# Values estimated by a neural network (not calculations)

Zn2SeS (P4212) by ML-r2SCAN -> electronic part of the relative permittivity at the r²SCAN level 5.93